Surrogate-model predictions

NbSi₂ (0001) deposited on NaHF₂ (011̄2); ML-r2SCAN+rVV10 (remark: this method failed a lab check: work of separation); work of separation: 0.8 J/m²
W₂C (010) deposited on NbBO₄ (110); ML-r2SCAN+rVV10 (remark: this method failed a lab check: work of separation); work of separation: 2.3 J/m²
Ru (0001) deposited on Si₃Ge (110) [diamond structure (100)]; ML-r2SCAN+rVV10 (remark: this method failed a lab check: work of separation); work of separation: 3.7 J/m²
Xe (111) deposited on Ho₂O₂Se (0001); ML-r2SCAN+rVV10; work of separation: 0.2 J/m²
HoTl (111) deposited on BaMg₂P₂ (0001); ML-r2SCAN+rVV10 (remark: this method failed a lab check: work of separation); work of separation: 1.4 J/m²
Al (111) coating on GeO₂ (110) (rutile structure); ML-r2SCAN+rVV10 (remark: this method failed a lab check: a work of adhesion's change between two substrates); work of separation: 1.5 J/m²
TaAs (001) deposited on BaSe (100); ML-r2SCAN+rVV10 (remark: this method failed a lab check: work of separation); work of separation: 1.4 J/m²
SrGa₄ (112) deposited on BaAg₂ (112); ML-r2SCAN+rVV10; work of separation: 1.4 J/m²
SrMg (100) deposited on GaAs (100); ML-r2SCAN+rVV10 (remark: this method failed a lab check: work of separation); work of separation: 2.7 J/m²
Gd₂BiO₂ (001) deposited on Ag₂F (101̄0); ML-r2SCAN+rVV10; work of separation: 3.2 J/m²
Pm-3m HoTl(111) on P4/nmm SrTiN2(001); ML-r2SCAN+rVV10 (remark: this method failed a lab check: work of separation); work of separation: 1.2 J/m²
NdNbO₄ (010) deposited on tetragonal HfO₂ (101); ML-r2SCAN+rVV10; work of separation: 1.6 J/m²
Ag₂F (011̄1) deposited on In (101); ML-r2SCAN+rVV10; work of separation: 1.3 J/m²
β-MoTe₂ (001) deposited on PdCoO₂ (011̄5); ML-r2SCAN+rVV10; work of separation: 1.2 J/m²
Au (001) coating on MoN (101̄0) (δ-MoN type); ML-r2SCAN+rVV10 (remark: this method has passed no lab check, and failed one on pairs that react); work of separation: 1.8 J/m²
CrB (010) deposited on LaSeF (101̄0); ML-r2SCAN+rVV10 (remark: this method failed a lab check: work of separation); work of separation: 0.7 J/m²
TiN (100) deposited on OsP₂ (010); ML-r2SCAN+rVV10 (remark: this method failed a lab check: work of separation); work of separation: 1.7 J/m²
P4132 Nb3Al2C(100) on I-42m Zr3GeO8(001); ML-r2SCAN+rVV10 (remark: this method failed a lab check: work of separation); work of separation: 2.1 J/m²
TmAu (111) deposited on tetragonal MoO₂ (101); ML-r2SCAN+rVV10; work of separation: 3.1 J/m²
fcc Co (111) deposited on trigonal SiO₂ (101̄0); ML-r2SCAN+rVV10 (remark: this method failed a lab check: work of separation); work of separation: 2.6 J/m²
TiRu (111) deposited on hexagonal ZnS (0001)A; ML-r2SCAN+rVV10 (remark: this method failed a lab check: work of separation); work of separation: 2.2 J/m²
AcH₂ (111) deposited on TaB₂ (0001); ML-r2SCAN+rVV10; work of separation: 2.6 J/m²
PbTi₃O₇ (001) deposited on PbSe (111); ML-r2SCAN+rVV10; work of separation: 0.5 J/m²
Rb₂Se (111) deposited on MnF₂ (101); ML-r2SCAN+rVV10; work of separation: 0.7 J/m²